CuNpCl6 (C2/m)
functional: ML-r²SCAN+rVV10
hole mass: 5.6 m_e

melt-quenched amorphous WO3-SiO2-ZrO2 (29 mol% SiO2 and 8 mol% ZrO2, balance WO3)
functional: ML-r²SCAN+rVV10
remark: a learned potential made the glass
density: 4.59 g/cm³

Fm-3m CaS(100) on Pnma GeS(100)
functional: ML-r²SCAN+rVV10
remark: this method failed a lab check
work of separation: 0.46 J/m²

Ca2SrAg3O6 (P4/mmm)
functional: ML-r²SCAN
shear modulus: 42.1 GPa

ordered BeSnAs1.5P0.5 (C2), tin-on-beryllium antisite, growth conditions most conducive to defect formation
functional: ML-r²SCAN with HSE06 band edges
remark: further charges may be stable
formation energy with Fermi level in mid gap: 1.22 eV

InxAl1−xAs (x = 0.5)/Al0.75Ga0.25As0.4375Sb0.5625 interface, pseudomorphic on InP(001)
functional: ML-HSE06+SOC
remark: this method failed a lab check
hole barrier from the first layer into the second: -0.44 eV

Al11Ga20ReO48 (F222)
functional: ML-HSE06
predicted band gap: 2.12 eV

amorphous SiO2/HfO2 interface modified by an oxide layer of 75 at.% Sr and 25 at.% Ce on a cation basis
functional: ML-r²SCAN
remark: a learned potential made the glass; this method failed a lab check; the HfO2 is largely crystalline
threshold shift: -0.912 V

Fd-3m magnesium aluminate (110) on an Immm CsS(101) substrate
functional: ML-r²SCAN+rVV10
remark: this method failed a lab check
work of separation: 0.72 J/m²

Sn2GeS3 (Pnma)
functional: ML-r²SCAN+rVV10
remark: without LO-TO splitting
highest zone-center phonon frequency: 313 cm⁻¹

melt-quenched amorphous In0.58Al0.42OxNy (N/(N+O) = 0.22)
functional: ML-r²SCAN+rVV10
remark: a learned potential made the glass
density: 5.51 g/cm³

Ti7Si3 (Fmmm)
functional: ML-r²SCAN
resistivity at 300 K: 105 μΩ cm

I solute in Ni at 700 K
functional: ML-r²SCAN
free energy of segregation to grain boundaries: -1.31 eV

melt-quenched amorphous As39Ga16Se45
functional: ML-r²SCAN+D3
remark: a learned potential made the glass
formation energy: -0.19 eV/atom

melt-quenched amorphous Lu0.64Nb0.36OxNy (N/(N+O) = 0.22)
functional: ML-r²SCAN
remark: a learned potential made the glass
static dielectric constant: 20.3

Zr3Ta3Mn2Ni8Ir8 (I-4m2)
functional: ML-r²SCAN
shear modulus: 102 GPa